All results below come from a machine-learned surrogate that estimates what the named method would give; none is a calculation or measurement. Some random noise has been added.

Surrogate HSE06 puts the binding energy of the complex (neutral defects, energy cost of separating the pair) for the (Li_i + Te_S) complex in cubic zinc sulfide at 0.4 eV.
In surrogate HSE06, the binding energy Eb (neutral defects, energy cost of separating the pair) associated with the Sr–H complex (Sr_In–H_P) in InP is about 1.60 eV.
Note on a substitutional tin atom where TiAl meets Si(001) (remark: an idealized interface): segregation energy with surrogate r2SCAN is -0.1 eV.
With exchange and correlation described by surrogate r2SCAN, the dopant segregation energy for beryllium substituting for Si at the buried interface of Pt2Si-covered Si(111) (remark: an idealized interface) is -0.5 eV.
The surrogate r2SCAN value of the relaxed separation energy per unit area for rutile-type RuO2(100) coated with CuPd(110), with 7.2e14 atoms/cm² of sulfur at the boundary (remark: not checked against measurements) is 0.44 J m-2.
Result for the Sb_N-W_B complex in BN (F-43m), surrogate HSE06 level, pairing energy for neutral defects (positive means attraction): about 0.2 eV.
For an interface between a-SrO and SiGe(001) containing the Mo_i defect (remark: an idealized interface; a learned potential made the glass), surrogate r2SCAN gives the segregation energy (dopant energy at the best interface site minus that inside the semiconductor) as about -0.3 eV.
Note that the surrogate r2SCAN dopant segregation energy (positive if the dopant prefers the semiconductor interior to every interface site) for the ZrAg (relaxed from COD 1509569)/Si(001) heterointerface hosting substitutional bismuth (remark: an idealized interface) is -0.93 eV.
The surrogate r2SCAN data give the work of separation after relaxation for the Pb(001)-on-C40-type TaSi2(10-11) interface carrying 7.2 atoms of sulfur per square nanometre (remark: not checked against measurements) as 0.20 J m-2.
In the case of one tungsten atom in an interstitial position bound to a monovacancy with one Ge substituted in its first shell in diamond cubic Si (Fd-3m), the sequential binding energy (energy with which the preformed neutral cluster holds one further neutral interstitial) from surrogate HSE06 is about 3.63 eV.
Estimated binding energy (positive if they attract) (between neutral defects) for Te on O's site next to interstitial S in InGaZnO4 (P2/m, an ordered alloy) (surrogate HSE06): -0.1 eV.
The surrogate r2SCAN result for the segregation energy per atom (most stable interface position minus a position inside the semiconductor) of the silver interstitial at the plane of contact between LaSi2 (ThSi2 type) and SiGe(001) (remark: an idealized interface) is about -2.80 eV.
For reference, the surrogate HSE06 binding energy (> 0 is attractive) for neutral pair from neutral constituents for Fe on Si's site next to Pd on Si's site in zinc-blende SiGe (F-43m, an ordered alloy) is about 0.38 eV.
